Machine-learning estimates, not calculations

We ran ML-predicted r²SCAN+rVV10 on the LaS(100) (Fm3̄m)/Fe₃Si(111) (Fm3̄m) interface and found that its ideal work of separation (W_sep) is 1.82 J/m². We ran ML-predicted r²SCAN+rVV10 on P63/mmc Tc(0001) on F-43m BeS(110) (remark: this method failed a lab check: work of separation) and found that its ideal work of separation (W_sep) is 1.59 J/m². When the HfH₂(101) (I4/mmm)/HfO₂(001) (P4₂/nmc) interface is calculated with ML-predicted r²SCAN+rVV10 (remark: this method failed a lab check: work of separation), the ideal work of separation (W_sep) is 1.66 J/m². We ran ML-predicted r²SCAN+rVV10 on Pm-3m Ti3InN(111) on Fd-3m PrMg2(111) and found that its ideal work of separation (W_sep) is 2.61 J/m². When the YAg(111) (Pm3̄m)/Mo(110) (Im3̄m) interface is calculated with ML-predicted r²SCAN+rVV10, the ideal work of separation (W_sep) is 2.92 J/m². When the NbB(001) (Cmcm)/BaMg₂P₂(101̄1) (P3̄m1) interface is calculated with ML-predicted r²SCAN+rVV10 (remark: this method failed a lab check: work of separation), the ideal work of separation (W_sep) is 1.99 J/m². When P-6m2 WC(10-10) on Cmcm InI(010) is calculated with ML-predicted r²SCAN+rVV10 (remark: this method failed a lab check: work of separation), the ideal work of separation (W_sep) is 0.83 J/m². We ran ML-predicted r²SCAN+rVV10 on the Pd₂Ge(112̄1) (P6̄2m)/Pd₄S(110) (P4̄2₁c) interface and found that its ideal work of separation (W_sep) is 3.09 J/m². When the Ag(110) (Fm3̄m)/ThIr₅(101̄0) (P6/mmm) interface is calculated with ML-predicted r²SCAN+rVV10, the ideal work of separation (W_sep) is 2.57 J/m². We ran ML-predicted r²SCAN+rVV10 on the Ir₃Ge₇(110) (Im3̄m)/LaMg₂(110) (Fd3̄m) interface and found that its ideal work of separation (W_sep) is 2.72 J/m². We ran ML-predicted r²SCAN+rVV10 on the NbPd₃(101) (I4/mmm)/K(110) (Im3̄m) interface and found that its ideal work of separation (W_sep) is 1.47 J/m². We ran ML-predicted r²SCAN+rVV10 on Fm-3m Cu(110) on I-42d CdSnP2(110) (remark: this method failed a lab check: work of separation) and found that its ideal work of separation (W_sep) is 1.91 J/m². When the AuSn(0001) (P6₃/mmc)/AgScO₂(011̄2) (R3̄m) interface is calculated with ML-predicted r²SCAN+rVV10 (remark: this method failed a lab check: work of separation), the ideal work of separation (W_sep) is 0.67 J/m². When P-3m1 Pd3P2S8(0001) on R-3m Ba2NF(01-12) is calculated with ML-predicted r²SCAN+rVV10, the ideal work of separation (W_sep) is 1.16 J/m². When Cmcm ScGe(111) on Pnma NdGaO3(001) is calculated with ML-predicted r²SCAN+rVV10 (remark: this method failed a lab check: work of separation), the ideal work of separation (W_sep) is 1.9 J/m². When the NiSi₂(110) (Fm3̄m)/AgAuF₄(110) (I4/mcm) interface is calculated with ML-predicted r²SCAN+rVV10 (remark: this method failed a lab check: work of separation), the ideal work of separation (W_sep) is 1.95 J/m². We ran ML-predicted r²SCAN+rVV10 on the FePt(101) (P4/mmm)/GaN(110) (F4̄3m) interface (remark: this method failed a lab check: work of separation) and found that its ideal work of separation (W_sep) is 2.26 J/m². When the Mo(111) (Im3̄m)/Fe(111) (Im3̄m) interface is calculated with ML-predicted r²SCAN+rVV10, the ideal work of separation (W_sep) is 4.45 J/m². When the Pa(101) (I4/mmm)/MoP(101̄1) (P6̄m2) interface is calculated with ML-predicted r²SCAN+rVV10, the ideal work of separation (W_sep) is 4.43 J/m². We ran ML-predicted r²SCAN+rVV10 on the AgLaOS(001) (P4/nmm)/BN(0001) (P6₃/mmc) interface and found that its ideal work of separation (W_sep) is 0.43 J/m². When P63/mmc Ta2AlC(0001) on Pbcn BiVO4(010) is calculated with ML-predicted r²SCAN+rVV10 (remark: this method failed a lab check: work of separation), the ideal work of separation (W_sep) is 3.04 J/m². We ran ML-predicted r²SCAN+rVV10 on I4/mcm Nb5Si3(100) on R-3c Ni3C(10-14) and found that its ideal work of separation (W_sep) is 4.68 J/m². We ran ML-predicted r²SCAN+rVV10 on the HfN(100) (Fm3̄m)/NbIr(101) (P4/mmm) interface and found that its ideal work of separation (W_sep) is 3.06 J/m². We ran ML-predicted r²SCAN+rVV10 on Fm-3m Al(111) on I4/mcm Ta5Ge3(101) and found that its ideal work of separation (W_sep) is 2.82 J/m². We ran ML-predicted r²SCAN+rVV10 on the YbSi₂(112̄0) (P6/mmm)/CdS(111)A (F4̄3m) interface (remark: this method failed a lab check: work of separation) and found that its ideal work of separation (W_sep) is 1.24 J/m². When the Fe(110)–ZnF₂(100) interface is calculated with ML-predicted r²SCAN+rVV10 (remark: this method has passed no lab check, and failed one on pairs that react), the separation work is 1.31 J/m². We ran ML-predicted r²SCAN+rVV10 on the Ti₅Si₄(001) (P4₁2₁2)/ThGe(100) (Fm3̄m) interface and found that its ideal work of separation (W_sep) is 2.22 J/m². We ran ML-predicted r²SCAN+rVV10 on the LuVO₄(100) (I4₁/amd)/BaTiO₃(100) (P4mm) interface and found that its ideal work of separation (W_sep) is 0.93 J/m². We ran ML-predicted r²SCAN+rVV10 on the LaRu₂(110) (Fd3̄m)/Zr(0001) (P6₃/mmc) interface and found that its ideal work of separation (W_sep) is 4.17 J/m². When Pm-3m HoMg(100) on P4/nmm LaOBr(001) is calculated with ML-predicted r²SCAN+rVV10 (remark: this method failed a lab check: work of separation), the ideal work of separation (W_sep) is 0.61 J/m². We ran ML-predicted r²SCAN+rVV10 on P21212 Pd7Se4(110) on Pnma TcP3(100) (remark: this method failed a lab check: work of separation) and found that its ideal work of separation (W_sep) is 2.33 J/m². When the Ba₂ZnBi₂(110) (Ibam)/RbHoS₂(0001) (R3̄m) interface is calculated with ML-predicted r²SCAN+rVV10, the ideal work of separation (W_sep) is 0.66 J/m².